Estimates, from a fitted model

ML-estimated band gap (Bi2TeI2Ge11): 1.1 electron volts
ML-estimated band gap (Ba3SrSi2O8): 6.3 electron volts
ML-estimated thermal conductivity (C2Na2O7Pb2): 1.46 W/(m K)
ML-estimated thermal conductivity (calcium titanium oxide (Ca6TiO8)): 5.9 W/(m K)
ML-estimated incompressibility (Ag6CdCl26Na9Y3): 18.6 GPa
ML-estimated band gap (tetragonal B8Mn12O58Si17 [P-4]): 5.3 electron volts
ML-estimated energy of formation (Co2BTe): -0.10 eV/atom
ML-estimated thermal conductivity (thallium oxide (TlO)): 1.77 W/(m K)
ML-estimated elastic stiffness c_44 (potassium barium chloride (KBaCl3)): 8.9 GPa
ML-estimated work function (the Hf-Ni compound Hf2Ni3): 4.27 eV
ML-estimated band gap (CuGa0.87In0.13S2 [I-42d]): 1.9 electron volts
ML-estimated incompressibility (S2SnC (P63/mmc)): 13.8 GPa
ML-estimated work function (ytterbium cadmium phosphide (Yb3Cd6P7)): 4.61 eV
ML-estimated volume per atom (Ti0.24Ge0.76O2): 10.1 Å³
ML-estimated lattice parameter a (trigonal I7Re3S7 (P31c)): 10.43 Å
ML-estimated Debye θ (NdKAg2O3): 248 K